Output of a DFT surrogate for known or invented materials (not calculations).

Task: estimate the ML-DFT (r2SCAN) result for Br$_2$HoLuOS (P4/nmm, #129).
Answer: static dielectric constant 13.7